Sc2CoPt in P4/mmm, neutral Pt vacancy, Pt-rich by ML-r2SCAN => unrelaxed formation energy 3.0 eV